compound  method  remark  Schottky barrier height for electrons [eV]
Pm-3m PrCd(100) on Pnma PbCl2(100)  ML-r2SCAN+rVV10 with HSE06 band edges  this method failed a lab check; 4f levels left out  0.99
ruthenium(101̄0) deposited on tellurium trioxide (101̄1)  ML-r2SCAN+rVV10 with HSE06 band edges  this method failed a lab check  -0.25
Pmmn RuB2(001) on Ia-3 La2O3(110)  ML-r2SCAN+rVV10 with HSE06 band edges  this method failed a lab check  1.54
titanium trialuminide (112) deposited on aluminum phosphate (0001)  ML-r2SCAN+rVV10 with HSE06 band edges  this method failed a lab check  2.79
P6/mmm BaAg5(10-10) on Aea2 Si2CN4(100)  ML-r2SCAN+rVV10 with HSE06 band edges  this method failed a lab check  2.98
tantalum diboride (101̄2) deposited on calcium cyanamide (011̄2)  ML-r2SCAN+rVV10 with HSE06 band edges  this method failed a lab check  1.95
titanium carbide (100) deposited on gold(I) iodide (001)  ML-r2SCAN+rVV10 with HSE06 band edges  this method failed a lab check  1.42
molybdenum phosphide (101̄1) deposited on thorium(IV) nitride (0001)  ML-r2SCAN+rVV10 with HSE06 band edges  this method failed a lab check  0.80
P4/mmm SrNb4O6(001) on I-4 ZnGa2Te4(100)  ML-r2SCAN+rVV10 with HSE06 band edges  this method failed a lab check  0.82
palladium silicide (112̄1) deposited on triclinic HZO(001) [baddeleyite (001)]  ML-r2SCAN+rVV10 with HSE06 band edges  this method failed a lab check  1.42
iron palladium (001) deposited on Sb₂TeSe₂(0001)  ML-r2SCAN+rVV10 with HSE06 band edges  this method failed a lab check  -0.21
copper(II) sulfide (0001) deposited on cadmium fluoride (111)  ML-r2SCAN+rVV10 with HSE06 band edges  this method failed a lab check  0.22